| compound | symmetry | method | birefringence δ |
|---|---|---|---|
| SnSbF$_6$ | I$\bar{4}$m2 | ML-HSE | 0.06 |